Formula; Space group; Functional; Surface energy σ [J/m²]
Fe5Pd4(107) surface; I4/mmm; ML-DFT-r2SCAN; 1.80
Ti2BiO5(100) surface; C2/c; ML-r2SCAN+U; 0.58